# Properties predicted by machine learning for known or invented materials

ML-r2SCAN+rVV10 with HSE06 band edges run on F-43m CdTe(110) on Fm-3m ZrO2(111), fit 2 finished: valence band offset ΔE_v (positive if lower in ZrO2) = 2.63 eV
ML-BEEF-vdW, on RPBE's structures run on Sc6As6Pd10Pt5 (I4mm), (1 0 1) slab finished: BEEF-vdW oxygen adsorption energy E_ads = -0.75 eV
an ML model of the study of a defect (r2SCAN+rVV10, against HSE06's band edges) run on CdIn4P4Se (R3m), interstitial Cu (remark: further charges may be stable) finished: defect formation energy for a midgap Fermi level, minimized over the allowed atomic chemical potentials = 0.91 eV
ML-r2SCAN+U run on AlNbVO6 (P42nm) finished: effective mass of a hole (m*_h) = 8.8 m0
ML-r2SCAN+rVV10 run on amorphous Zn57Si18Ga15In10 oxide (remark: a learned potential made the glass) finished: formation energy = -1.98 eV per atom
ML-r2SCAN run on Sn4PtPd5 (Immm), neutral vacancy on the platinum sublattice (VPt), Pt-rich chemical potentials finished: E_form = 1.04 eV
ML-r2SCAN+rVV10 run on NbRbSe2 (R3m) (remark: without LO-TO splitting) finished: maximum zone-center phonon frequency (no LO-TO splitting) = 282 cm⁻¹
an ML model of a dielectric-dependent hybrid+SOC run on interface of LaYO3 with Sr0.5Pb0.5ZrO3 grown on KTaO3(001) (remark: this method failed a lab check) finished: valence band offset ΔE_v (positive if lower in Sr0.5Pb0.5ZrO3) = -0.82 eV
ML-r2SCAN run on SrVO3 on InGaP2(001) finished: interfacial energy = -0.13 J/m2
ML-r2SCAN run on WBa3O6 (P1), (1 1 0) slab, from the bulk band edges finished: valence band maximum below the vacuum level = 3.98 eV
ML-HSE06 run on Rh2MgSe4 (Fd-3m), chlorine atom occupying a selenium lattice site (ClSe) (remark: further charges may be stable) finished: (+1/0) defect level above the top of the valence band = 1.23 eV
ML-r2SCAN, quasi-harmonic to first order run on LaTmAs (P4/nmm) finished: r2SCAN-calculated average linear thermal expansivity at T = 300 K = 10.3 10⁻⁶/K
ML-r2SCAN run on Ca2NF (I41/amd) finished: ΔH_f = -2.24 eV per atom
ML-r2SCAN and r2SCAN+rVV10 run on CdSrOF2 (Pa-3) finished: static dielectric constant = 11.8
ML-r2SCAN+rVV10 run on Sn3CoNaK3O6 (C2/m), (0 1 0) slab finished: surface energy = 0.49 J/m2
ML-r2SCAN run on silicon zirconium oxynitride glass (Si0.61Zr0.39O0.8N0.8) (remark: a learned potential made the glass) finished: zero-frequency dielectric constant = 13.6
ML-r2SCAN+rVV10 run on TiAl(101) on Co-ended CoSi(111) (FeSi structure) (remark: this method failed a lab check) finished: ideal work of separation = 3.70 J/m2
ML-HSE06+D3 run on BTe (C2/m) finished: ΔH_f = 0.08 eV per atom
ML-r2SCAN run on Ca2LaTa3O11 (Pn-3) finished: estimated band gap = 3.79 eV
ML-HSE06+SOC run on interface of ZnTe with Hg0.25Zn0.625Cd0.125S0.5Te0.5 grown on Hg0.25Mg0.75Se(110) (remark: this method failed a lab check) finished: conduction band offset ΔE_c (positive if lower in ZnTe) = -1.16 eV
ML-r2SCAN with HSE06 band edges run on film of Ta3Sn on GaAs (110) (remark: this method failed a lab check) finished: E_c − E_F at the interface = 0.58 eV
ML-r2SCAN run on MgBi4O8 (P3m1) finished: static dielectric constant = 33.7
ML-DD-r2SCANH with spin-orbit coupling run on Cs2TiTeS2 (P-1) finished: estimated band gap = 2.66 eV
ML-r2SCAN with HSE06 band edges run on film of MgAg on AlGaAs2 (001) (remark: this method failed a lab check) finished: E_c − E_F at the interface = 0.87 eV